Estimated by a model fitted to DFT

ML-DFT-r2SCAN run on fluorite-type nickel disilicide, fluorine hopping between interstitial positions finished: migration barrier = 0.71 eV
estimated DFT-HSE06 run on monoclinic hafnium oxide [#14], barium–lithium defect pair (Ba_{Hf}–Li_{Hf}) finished: binding energy Eb (Ba_{Hf}[2−] + Li_{Hf}[3−] ⇌ (Ba_{Hf}-Li_{Hf})[5−], energy cost of separating the pair) = -0.52 eV